Estimates, from a fitted model

ML-estimated band gap [electron volts]:
AlCsTe$_{2}$ (I4/mcm, tetragonal): 2.74
TaMgNO$_{2}$: 2.95
Rb2SnIBr5: 2.20
In0.09Sn0.91O2: 3.90
Cu$_{0.15}$Li$_{0.85}$GaTe$_{2.04}$ (I4/mcm, tetragonal): 1.27
Zn$_{2}$VSmO$_{6}$: 2.87
Rb$_{0.03}$K$_{2.97}$Ta$_{2}$Ag$_{3}$Se$_{8}$: 2.08
Rb2SrTa2O7: 3.82
NiIr$_{0.94}$Te$_{0.06}$O$_{4}$ (Cmmm, orthorhombic): 0.41
K$_{2}$GeCl$_{6}$: 3.95
HfS$_{1.72}$Te$_{0.28}$ (P$\bar{3}$m1, trigonal): 1.15
EuBa$_{7}$P$_{7}$O$_{26}$: 3.22
In$_{0.78}$NaFe$_{0.22}$O$_{2}$ (R$\bar{3}$m, rhombohedral): 2.67
KCdIrO3F: 1.30
ScTaO$_{4}$ (scandium tantalate): 5.13
PtTiSr$_{2}$O$_{6}$: 1.96